Machine-learning estimates, not calculations

Calculations on C on O's site next to Ge on Mg's site in MgO [Fm-3m] with ML-hybrid DFT (HSE06) yield a complex binding energy (C_{O}^{2-} + Ge_{Mg}^{2+} -> (C_{O}–Ge_{Mg})^{0}, positive if bound) of 4.24 eV. Calculations on Pd hopping between interstitial positions in aluminum nitride (AlN) (doubly positive) with surrogate DFT (r2SCAN) yield a migration barrier of 1.53 eV. With estimated hybrid DFT (HSE06), we obtain for Si on Ga's site next to Si on O's site in β-Ga2O3 [C2/m] (remark: shallow levels aren't counted) an ε(+/0) − Ev of 3.12 eV. Calculations on a defect pair of an interstitial Li atom and an interstitial vanadium atom in monoclinic hafnium oxide [P21/c, No. 14] with surrogate hybrid DFT (HSE06) yield a complex binding energy (Li_{i}^{+} + vanadium_{i}^{-} -> (Li_{i}–vanadium_{i})^{0}, positive if bound) of 0.61 eV. With surrogate hybrid DFT (HSE06), we obtain for a Te–Ti defect pair (TeO–TiY) in cubic yttrium oxide [Ia-3, No. 206] a complex binding energy (Te_{O}^{0} + Ti_{Y}^{0} -> (Te_{O}–Ti_{Y})^{0}, positive if bound) of 1.12 eV. Calculations on a Cd–F defect pair (Cd_{Be}–F_{i}) in wurtzite beryllium oxide with ML-predicted hybrid DFT (HSE06) yield a complex binding energy (Cd_{Be}^{+} + F_{i}^{+} -> (Cd_{Be}–F_{i})^{2+}, positive if bound) of -0.29 eV. With ML-estimated hybrid DFT (HSE06), we obtain for N on S's site next to P on Mo's site in 2H-MoS2 [P63/mmc] a complex binding energy (neutral defects, positive if bound) of 0.43 eV. With surrogate hybrid DFT (HSE06), we obtain for a N–Sr defect pair (NO–SrGe) in rutile germanium dioxide a complex binding energy (N_{O}^{3+} + Sr_{Ge}^{0} -> (N_{O}–Sr_{Ge})^{3+}, positive if bound) of 3.52 eV. Calculations on Ta hopping between interstitial positions in cadmium telluride (CdTe) (doubly positive) with surrogate hybrid DFT (HSE06) yield a migration barrier of 1.3 eV. With ML-estimated hybrid DFT (HSE06), we obtain for P on C's site next to interstitial Li in 4H-SiC [P63mc] a complex binding energy (Fermi energy at the conduction band edge, positive if bound) of 0.9 eV. Calculations on interstitial F next to interstitial K in wurtzite GaN [P63mc] with estimated hybrid DFT (HSE06) yield a complex binding energy (Fermi energy at the valence band edge, positive if bound) of -0.03 eV. Calculations on a Mn–vacancy defect pair (MnSn–VO) in α-tin monoxide [P4/nmm, No. 129] with surrogate hybrid DFT (HSE06) (remark: shallow levels aren't counted) yield an ε(+/0) − Ev of 0.53 eV. With estimated hybrid DFT (HSE06), we obtain for a Hf–O defect pair (HfB–ON) in hexagonal boron nitride a complex binding energy (Hf_{B}^{-} + O_{N}^{0} -> (Hf_{B}–O_{N})^{-}, positive if bound) of 2.76 eV. Calculations on an Al–vacancy defect pair (AlIn–VO) in monoclinic IGZO (InGaZnO4) [P2/m, No. 10] (alloy with ordered site occupancy) with estimated hybrid DFT (HSE06) yield a complex binding energy (neutral defects, positive if bound) of -0.18 eV. Calculations on N on O's site next to Ti on In's site in bixbyite In2O3 [Ia-3] with ML-hybrid DFT (HSE06) yield a complex binding energy (Fermi level at the host's own trapped hole's level, positive if bound) of -1.11 eV. With surrogate DFT (r2SCAN), we obtain for Te migration by the interstitial mechanism in Y3Al5O12 [Ia-3d] (garnet, charge 0) a migration barrier of 0.6 eV.